Compound  Theory  Remark  Electron barrier height [eV]
1L-MoTe<sub>2</sub> supported on Ti(10-10)  ML-r2SCAN+rVV10 with HSE06 band edges  this method failed a lab check  0.76
monolayer WSi2N4 on TaN(100)  ML-r2SCAN+rVV10 with HSE06 band edges  this method failed a lab check  0.09
monolayer TiS3 on HfN(100)  ML-r2SCAN+rVV10 with HSE06 band edges  this method failed a lab check  0.07
1L-arsenene supported on Os(10-10)  ML-r2SCAN+rVV10 with HSE06 band edges  this method failed a lab check  0.99
1L-phosphorene supported on NiAl(110)  ML-r2SCAN+rVV10 with HSE06 band edges  this method failed a lab check  0.46
1L-GaS supported on HfN(100)  ML-r2SCAN+rVV10 with HSE06 band edges  this method failed a lab check  0.57
1L-HfS<sub>2</sub> supported on Mo(110)  ML-r2SCAN+rVV10 with HSE06 band edges  this method failed a lab check  0.41
1L-SnSe<sub>2</sub> supported on Pb(100)  ML-r2SCAN+rVV10 with HSE06 band edges  this method failed a lab check  0.06
1L-h-BN supported on Ir(100)  ML-r2SCAN+rVV10 with HSE06 band edges  this method failed a lab check  3.79
1L-antimonene supported on HfTe<sub>2</sub>  ML-r2SCAN+rVV10 with HSE06 band edges  this method failed a lab check  1.39
1L-antimonene supported on TaN(110)  ML-r2SCAN+rVV10 with HSE06 band edges  this method failed a lab check  0.89
1L-Sb<sub>2</sub>Te<sub>3</sub> supported on NbSe<sub>2</sub>  ML-r2SCAN+rVV10 with HSE06 band edges  this method failed a lab check  0.55
1L-MoSSe (S side down) supported on In(101)  ML-r2SCAN+rVV10 with HSE06 band edges  this method failed a lab check  0.18
1L-SnS<sub>2</sub> supported on Zn(10-10)  ML-r2SCAN+rVV10 with HSE06 band edges  this method failed a lab check  0.18
1L-MoSSe (Se side down) supported on Sc(0001)  ML-r2SCAN+rVV10 with HSE06 band edges  this method failed a lab check  0.68
1L-Bi<sub>2</sub>Te<sub>3</sub> supported on NbN(100)  ML-r2SCAN+rVV10 with HSE06 band edges  this method failed a lab check  -0.89
1L-GaTe supported on Ta(110)  ML-r2SCAN+rVV10 with HSE06 band edges  this method failed a lab check  0.71
1L-PtTe<sub>2</sub> supported on Pd(111)  ML-r2SCAN+rVV10 with HSE06 band edges  this method failed a lab check  1.03
1L-ZrS<sub>2</sub> supported on Ta<sub>2</sub>Se  ML-r2SCAN+rVV10 with HSE06 band edges  this method failed a lab check  0.26
monolayer GeS on NbSe2  ML-r2SCAN+rVV10 with HSE06 band edges  this method failed a lab check  2.14
monolayer MoSi2N4 on Td-WTe2  ML-r2SCAN+rVV10 with HSE06 band edges  this method failed a lab check  0.95
1L-PdS<sub>2</sub> supported on Rh(100)  ML-r2SCAN+rVV10 with HSE06 band edges  this method failed a lab check  0.78
1L-GeS supported on CoSi<sub>2</sub>(111)  ML-r2SCAN+rVV10 with HSE06 band edges  this method failed a lab check  1.29
1L-MoTe<sub>2</sub> supported on NiSi<sub>2</sub>(110)  ML-r2SCAN+rVV10 with HSE06 band edges  this method failed a lab check  0.81